Compound & Symmetry & Functional & Debye characteristic temperature [K] \\
\hline
orthorhombic C12H10S2 & Cmcm, #63 & ML-r2SCAN+rVV10 & 311 \\
MgAg4Co2 & R-3m & ML-DFT-r2SCAN & 264 \\
tetragonal LaZr2Nb2CuSi3 & P4/nmm, #129 & ML-DFT-r2SCAN & 394 \\
tetragonal Cs5NbP4Sn12 & P42/m, #84 & ML-r2SCAN+rVV10 & 160 \\
triclinic NaScF6 & P-1, #2 & ML-DFT-r2SCAN & 294 \\
BiZnAlS4 & Imma & ML-DFT-r2SCAN & 311 \\
tetragonal Y5SiSe4 & I4/m, #87 & ML-DFT-r2SCAN & 338 \\
LaCuSbO & P4/nmm & ML-DFT-r2SCAN & 263 \\
triclinic BaHf2As2O & P1, #1 & ML-DFT-r2SCAN & 255 \\
tetragonal TaPd2Cu & I4/mmm, #139 & ML-DFT-r2SCAN & 324 \\
Sc6Ni2N & C2/m & ML-DFT-r2SCAN & 385 \\
Sc4TaC5 & R-3m & ML-DFT-r2SCAN & 668 \\
hexagonal NiTa4S8 & P63/mmc, #194 & ML-DFT-r2SCAN & 358 \\
tetragonal ZrNiIn2 & I-4m2, #119 & ML-DFT-r2SCAN & 313 \\
monoclinic Ba3(LuO3)2 & C2/m, #12 & ML-DFT-r2SCAN & 308 \\
orthorhombic Y8MgAgPt6 & Pmm2, #25 & ML-DFT-r2SCAN & 207 \\
monoclinic CeCrOS2 & C2/m, #12 & ML-DFT-r2SCAN & 415 \\
hexagonal Zr3ScTa3Rh & P-6c2, #188 & ML-DFT-r2SCAN & 261 \\
rhombohedral Ti2Ir3Al & R-3m, #166 & ML-DFT-r2SCAN & 362 \\
BaGdCl5 & C2/c & ML-r2SCAN+rVV10 & 234 \\
cubic RbLiTaS3F3 & F-43m, #216 & ML-DFT-r2SCAN & 200 \\
SrMgAlGa2 & Cm & ML-DFT-r2SCAN & 367 \\
Y2AgGa2 & C2/m & ML-DFT-r2SCAN & 320 \\
monoclinic Mn6Ni3Ir2Rh & Cm, #8 & ML-DFT-r2SCAN & 403 \\